Surrogate-model predictions

When a pair made of Te replacing Si and P replacing Si in 4H-CSi (space group P63mc) is calculated with surrogate hybrid DFT (HSE06), the binding energy (neutral pair from neutral constituents, positive = bound) is 0.4 eV.
We ran ML-hybrid DFT (HSE06) on a pair made of Li replacing Hf and In replacing Hf in monoclinic HfO2 (space group P21/c) (remark: shallow levels aren't counted) and found that its donor ionization energy (+1/0) is 5.17 eV.